Surrogate-model predictions

film of Pd(111) on MoSi2(001) | ML-estimated r2SCAN+rVV10 (remark: this method has passed no lab check, and failed one on pairs that react) | work of separation 4.87 J/m²
I4/mcm Ta5Si3(211)/P4/mmm CoPt(100) | ML-estimated r2SCAN+rVV10 | work of separation 4.78 J/m²